Estimates, from a fitted model

# ML-estimated band-gap energy [eV]; ML-estimated melting point [kelvin]; ML-estimated Young modulus [GPa]; ML-estimated ΔH_f [eV/atom]; ML-estimated shear modulus [GPa]
BaLu₂O₄ | 5.0 2370 170 -3.64 67
Al₀.₂₃Cd₀.₇₇Sb₀.₁Te₀.₉ | 1.6 1140 41.5 -0.49 15.6
In₀.₆Ga₀.₄AgSe₂ (I4̄2d) | 1.5 1134 42.2 -0.48 15.2
MgDy₂H₈ (I4₁cd) | 3.0 1180 116 -0.52 48.6
BaAg₂Sn₀.₂Ge₀.₈Te₄ | 0.9 1030 33.3 -0.60 12.8
La₀.₉Ce₀.₁P₃O₉ | 7.7 1218 77 -2.87 30.2
Sn₀.₆Ge₀.₄S | 1.3 927 48.0 -0.47 20.7
CsPb₀.₂Sn₀.₈I₃ | 1.3 756 19.2 -1.04 7.4
Rb₂Si₂Se₅ | 2.8 824 18.6 -1.01 7.3
ErGa3C3 | 1.2 1703 259 -0.20 111
Si0.03Ge0.97O2 | 4.9 1357 108 -1.98 43.6
MgGaAlTe₄ | 2.0 1157 42.5 -0.67 17.0
Na₀.₈Cu₀.₂In₅S₈ | 2.0 1241 56 -0.79 21.1
Tl₄MnI₆ | 2.7 673 19.5 -0.69 7.6
O₂P | 6.6 613 43.7 -2.17 18.0
Bi0.75Sb0.25P2SN3Cl10 | 2.7 372 14.1 -0.53 5.5
Ag₂Hg₃Se₄ | 0.72 924 36.6 -0.20 13.6
Pr3GaO6 | 4.7 2159 141 -3.38 54
V₀.₈Sb₀.₂AgI₂O₈ | 2.2 744 53 -0.80 20.8
Li₀.₉₉Cu₀.₅Ni₀.₅O₂ | 0.79 1160 138 -1.42 54
Hf₂MnFeO₆ | 2.4 1936 180 -2.96 70
Cs6Ga21Se34Cl (C2/m) | 2.7 1188 36.5 -0.96 14.2
Se₂Rh₀.₀₂₀₁Ir₀.₆₄₉₉ | 0.62 1357 139 -0.39 57
Ba₃GeO₅ | 4.4 1975 93 -2.84 37.0